# Values estimated by a neural network for real and hypothetical materials (not first-principles results)

[ML-r²SCAN+rVV10] tetragonal ZrO₂(001)/rhombohedral Bi₂Te₂Se(0001) interface (remark: this method failed a lab check): separation work = 0.28 J m-2